Formula; Symmetry; Case; Functional; Remark; Result
Co3Ga2Ge2; Immm; (001) surface; ML-r²SCAN; -; vacuum work function 4.65 eV
SrPd3O6; Cmmm, No. 65; Li_Sr; ML-DD-RSH-CAM; further charges may be stable; (0/+) donor level above the valence band 0.09 eV
Zn4TeSe3; Pmn21; (110) surface; ML-r²SCAN; -; surface energy 0.32 J/m²
melt-quenched amorphous As–Te–Se (26 at.% As, 21 at.% Te and 53 at.% Se); -; -; ML-r²SCAN+rVV10; a learned potential made the glass; volumetric mass density 4.74 g/cm³
PtZrO4; Cmmm; -; ML-DD-RSH-CAM with spin-orbit coupling; -; estimated VBM–CBM gap 2.61 eV
GeSe (germanium monoselenide); R3m, No. 160; (10-17) surface; ML-r²SCAN+rVV10; -; surface energy 0.41 J/m²
La17LuBi6O36; P1, No. 1; -; ML-r²SCAN; -; hole mass 6.2 mₑ
melt-quenched amorphous Nb–Si–Se (31 at.% Nb, 14 at.% Si and 55 at.% Se); -; -; ML-r²SCAN+rVV10; a learned potential made the glass; elastic modulus (E) 41.4 GPa
LuAs2O5N; P21, No. 4; (001) surface; ML-r²SCAN; -; IP 7.12 eV
TaFeP2; Pnma, No. 62; (102) surface; ML-RPBE; -; DFT (RPBE) adsorption energy for O* -0.95 eV
1L-GaTe contacted by zinc(10-10); -; -; ML-r²SCAN+rVV10; -; unrelaxed W_sep 0.32 J/m²
Ba7Hf2Zn4Pd22Au; R3m, No. 160; -; ML-r²SCAN; -; estimated VBM–CBM gap 0.00 eV
scandium nitride (001) covered by bismuth(0001); -; -; ML-r²SCAN+rVV10; this method failed a lab check; reversible work per unit area to separate the interface into two free surfaces 0.48 J/m²
Ga7B3; P-3, No. 147; (01-12) surface; ML-GGA-PBEsol; -; vacuum work function 4.27 eV
Cs2Sr3Li6Ga6Ge3Te20; I-4, No. 82; -; ML-HSE06+D3; -; heat of formation -0.82 eV atom⁻¹
laurionite-type barium hydroxide iodide; -; (001) surface, from the bulk band edges; ML-HSE; -; IP 6.52 eV